According to ML-DFT-r2SCAN, YNi6Zn6 in Immm has a root-mean-square Fermi velocity of 3.96 ×10⁵ m/s.
At the ML-DFT-r2SCAN level, Ba2Ta3In4Ga in P-4m2 shows a root-mean-square Fermi velocity of 3.66 ×10⁵ m/s.
According to ML-DFT-r2SCAN, LiCa2InO in P4/mmm has a root-mean-square Fermi velocity of 5.14 ×10⁵ m/s.
According to ML-DFT-r2SCAN, Rh4Zn3Al in I4/mmm has a root-mean-square Fermi velocity of 7.54 ×10⁵ m/s.
According to ML-DFT-r2SCAN, MnTcSn5W3 in P2/m has a root-mean-square Fermi velocity of 4.12 ×10⁵ m/s.
According to ML-DFT-r2SCAN, TaCoFe6 in P4/mmm has a root-mean-square Fermi velocity of 4.07 ×10⁵ m/s.
At the ML-DFT-r2SCAN level, Sc4PtMg3 in P4/mmm shows a root-mean-square Fermi velocity of 3.71 ×10⁵ m/s.
At the ML-DFT-r2SCAN level, ZrPt2Co7 in I4/mmm shows a root-mean-square Fermi velocity of 3.50 ×10⁵ m/s.
At the ML-DFT-r2SCAN level, BaPd3Sn3 in P2_1/m shows a root-mean-square Fermi velocity of 5.66 ×10⁵ m/s.
According to ML-DFT-r2SCAN, Ba2Ga3Sn in Pmm2 has a root-mean-square Fermi velocity of 4.20 ×10⁵ m/s.
At the ML-DFT-r2SCAN level, Ni7AuC2 in Pnma shows a root-mean-square Fermi velocity of 2.09 ×10⁵ m/s.
According to ML-DFT-r2SCAN, TaMoIr6 in P-6m2 has a root-mean-square Fermi velocity of 5.44 ×10⁵ m/s.
At the ML-DFT-r2SCAN level, Zr3Fe7Ru2 in R-3m shows a root-mean-square Fermi velocity of 2.28 ×10⁵ m/s.
According to ML-DFT-r2SCAN, SrPd2Ag2Al in Cmmm has a root-mean-square Fermi velocity of 7.69 ×10⁵ m/s.
According to ML-DFT-r2SCAN, SrMnGaSn in P4/nmm has a root-mean-square Fermi velocity of 4.36 ×10⁵ m/s.
At the ML-r2SCAN+rVV10 level, Cu3P2S8 in P-3m1 shows a root-mean-square Fermi velocity of 1.74 ×10⁵ m/s.
According to ML-DFT-r2SCAN, TaCu4Mo3Ir8 in C2/c has a root-mean-square Fermi velocity of 4.14 ×10⁵ m/s.
At the ML-DFT-r2SCAN level, Rh7Pt in Fm-3m shows a root-mean-square Fermi velocity of 5.87 ×10⁵ m/s.
According to ML-DFT-r2SCAN, Ti12Sn3Te in Pmmm has a root-mean-square Fermi velocity of 2.25 ×10⁵ m/s.
According to ML-DFT-r2SCAN, ScRuGa5 in P4/mmm has a root-mean-square Fermi velocity of 6.78 ×10⁵ m/s.
According to ML-DFT-r2SCAN, Ba3Ga4Ta4 in Immm has a root-mean-square Fermi velocity of 3.11 ×10⁵ m/s.
According to ML-DFT-r2SCAN, SrSc6S5 in C2/m has a root-mean-square Fermi velocity of 3.01 ×10⁵ m/s.
At the ML-DFT-r2SCAN level, InGaAsO6 in P-31c shows a root-mean-square Fermi velocity of 1.40 ×10⁵ m/s.
According to ML-DFT-r2SCAN, Sc3Au4Al2 in C2/m has a root-mean-square Fermi velocity of 4.94 ×10⁵ m/s.